These calculated values have been blurred a little, so none is exact.

According to approximate r2SCAN, the segregation energy (from the interior of In0.5Ga0.5P) for Mg replacing Al, Ga or In at the interface of In₀.₅Al₀.₅P grown on (001) In₀.₅Ga₀.₅P (incorporated dose: 1.55x10^14 at/cm2) equals 0.0 eV.
If you need the hole barrier for ZrSiS/TiS₃ monolayer (remark: this method failed a lab check: a barrier's change between two contacts, against spectra), approximate r2SCAN+rVV10 with HSE06 band edges gives about 0.95 eV.
Property: metastable transition level below conduction band (+2/+1); system: the vacancy–Cd complex (V_{P}–Cd_{Ga}) in zinc-blende GaP; approximate HSE06 value: about 2.08 eV.
In the case of ZrSe2 on PtSTe (remark: unreliable, as it has next to no gap), the electron barrier from the lower sheet into the upper from approximate r2SCAN+rVV10 with HSE06 band edges is about -0.7 eV.
The approximate r2SCAN+rVV10 with HSE06 band edges hole barrier from the lower sheet into the upper for WTe2 on ZrS2 (remark: unreliable, as it has next to no gap; this method failed a lab check: barrier for holes) is about -2.55 eV.
Approximate r2SCAN with hybrid band edges | amorphous Si0.9Al0.1O1.95 on 4H-SiC (remark: a learned potential made the glass; this method failed a lab check: barrier for electrons) | electron barrier | about 2.9 eV
